Q: What does ML-HSE06 give for V<sub>O</sub> in Ba<sub>2</sub>LuZrHO<sub>5</sub> (space group Cm) (remark: further charges may be stable)?
A: The trap level E<sub>t</sub> − E<sub>v</sub> (+1/0) is 3.86 eV.

Q: What does ML-r²SCAN+rVV10 with HSE06 band edges give for V<sub>Na</sub> in sodium lanthanum sulfide (NaLaS<sub>2</sub>) (space group R-3m) (remark: further charges may be stable)?
A: The trap level E<sub>t</sub> − E<sub>v</sub> (+1/0) is 0.47 eV.